Surrogate-model predictions

Within ML-estimated HSE06, a complex of interstitial silicon and a silicon atom at an interstitial site in silicon (remark: shallow levels aren't counted) is found to have a ε(+1/0) above the valence band maximum of 0.37 eV.